Ti$_2$CCl$_2$ contact to 1L-WSi$_2$N$_4$ / ML-r2SCAN+rVV10 with HSE06 band edges (remark: this method failed a lab check) / barrier height Φ$_{Bn}$ 2.0 eV
tantalum diselenide contact to 1L-SnS$_2$ / ML-r2SCAN+rVV10 with HSE06 band edges (remark: this method failed a lab check) / barrier height Φ$_{Bn}$ 0.7 eV
tungsten(100) contact to 1L-Sb$_2$Te$_3$ / ML-r2SCAN+rVV10 with HSE06 band edges (remark: this method failed a lab check) / barrier height Φ$_{Bn}$ -0.1 eV
monolayer BiOI on Pd(111) / ML-r2SCAN+rVV10 with HSE06 band edges (remark: this method failed a lab check) / barrier height Φ$_{Bn}$ -0.2 eV
monolayer MoTe2 on Pt(100) / ML-r2SCAN+rVV10 with HSE06 band edges (remark: this method failed a lab check) / barrier height Φ$_{Bn}$ 0.8 eV
tungsten(100) contact to 1L-SnSe$_2$ / ML-r2SCAN+rVV10 with HSE06 band edges (remark: this method failed a lab check) / barrier height Φ$_{Bn}$ 0.3 eV
rhodium(111) contact to 1L-ZrSe$_2$ / ML-r2SCAN+rVV10 with HSE06 band edges (remark: this method failed a lab check) / barrier height Φ$_{Bn}$ 0.4 eV
nickel disilicide (111) contact to 1L-GaSe / ML-r2SCAN+rVV10 with HSE06 band edges (remark: this method failed a lab check) / barrier height Φ$_{Bn}$ 1.2 eV
monolayer PtS2 on ZrSiSe / ML-r2SCAN+rVV10 with HSE06 band edges (remark: this method failed a lab check) / barrier height Φ$_{Bn}$ 0.8 eV
gold(110) contact to 1L-arsenene / ML-r2SCAN+rVV10 with HSE06 band edges (remark: this method failed a lab check) / barrier height Φ$_{Bn}$ 0.6 eV
rhodium(100) contact to 1L-α-In$_2$Se$_3$ (octahedral indium down) / ML-r2SCAN+rVV10 with HSE06 band edges (remark: this method failed a lab check) / barrier height Φ$_{Bn}$ -0.1 eV
gold(100) contact to 1L-PbI$_2$ / ML-r2SCAN+rVV10 with HSE06 band edges (remark: this method failed a lab check) / barrier height Φ$_{Bn}$ 0.2 eV
cobalt disilicide (110) contact to 1L-ZrSe$_2$ / ML-r2SCAN+rVV10 with HSE06 band edges (remark: this method failed a lab check) / barrier height Φ$_{Bn}$ 0.3 eV
Cu$_3$Au(111) contact to 1L-arsenene / ML-r2SCAN+rVV10 with HSE06 band edges (remark: this method failed a lab check) / barrier height Φ$_{Bn}$ 0.7 eV
PtTe contact to 1L-PbI$_2$ / ML-r2SCAN+rVV10 with HSE06 band edges (remark: this method failed a lab check) / barrier height Φ$_{Bn}$ 0.6 eV
tin(100) contact to 1L-WSSe (Se side down) / ML-r2SCAN+rVV10 with HSE06 band edges (remark: this method failed a lab check) / barrier height Φ$_{Bn}$ 1.0 eV
monolayer Bi2Te3 on TiN(110) / ML-r2SCAN+rVV10 with HSE06 band edges (remark: this method failed a lab check) / barrier height Φ$_{Bn}$ -0.9 eV
dicalcium nitride contact to 1L-h-BN / ML-r2SCAN+rVV10 with HSE06 band edges (remark: this method failed a lab check) / barrier height Φ$_{Bn}$ 1.9 eV
monolayer PtTe2 on Zn(0001) / ML-r2SCAN+rVV10 with HSE06 band edges (remark: this method failed a lab check) / barrier height Φ$_{Bn}$ 0.6 eV
monolayer MoTe2 on VTe2 / ML-r2SCAN+rVV10 with HSE06 band edges (remark: this method failed a lab check) / barrier height Φ$_{Bn}$ 1.0 eV
monolayer WSSe (Se side down) on NiAl(110) / ML-r2SCAN+rVV10 with HSE06 band edges (remark: this method failed a lab check) / barrier height Φ$_{Bn}$ 1.1 eV
magnesium(10$\bar{1}$0) contact to 1L-α-In$_2$Se$_3$ (octahedral indium down) / ML-r2SCAN+rVV10 with HSE06 band edges (remark: this method failed a lab check) / barrier height Φ$_{Bn}$ -0.4 eV
nickel ditelluride contact to 1L-BiOCl / ML-r2SCAN+rVV10 with HSE06 band edges (remark: this method failed a lab check) / barrier height Φ$_{Bn}$ 0.0 eV
gold(100) contact to 1L-BiOCl / ML-r2SCAN+rVV10 with HSE06 band edges (remark: this method failed a lab check) / barrier height Φ$_{Bn}$ 0.0 eV
palladium(111) contact to 1L-PtTe$_2$ / ML-r2SCAN+rVV10 with HSE06 band edges (remark: this method failed a lab check) / barrier height Φ$_{Bn}$ 1.0 eV
vanadium nitride (100) contact to 1L-ZrNCl / ML-r2SCAN+rVV10 with HSE06 band edges (remark: this method failed a lab check) / barrier height Φ$_{Bn}$ 0.1 eV
titanium(0001) contact to 1L-ZrSe$_2$ / ML-r2SCAN+rVV10 with HSE06 band edges (remark: this method failed a lab check) / barrier height Φ$_{Bn}$ 0.4 eV
tantalum(111) contact to 1L-PdS$_2$ / ML-r2SCAN+rVV10 with HSE06 band edges (remark: this method failed a lab check) / barrier height Φ$_{Bn}$ 1.4 eV
monolayer BiOI on WSi2(110) / ML-r2SCAN+rVV10 with HSE06 band edges (remark: this method failed a lab check) / barrier height Φ$_{Bn}$ -0.6 eV
antimony(01$\bar{1}$2) contact to 1L-WSSe (Se side down) / ML-r2SCAN+rVV10 with HSE06 band edges (remark: this method failed a lab check) / barrier height Φ$_{Bn}$ 0.9 eV
molybdenum disilicide (110) contact to 1L-MoTe$_2$ / ML-r2SCAN+rVV10 with HSE06 band edges (remark: this method failed a lab check) / barrier height Φ$_{Bn}$ 0.5 eV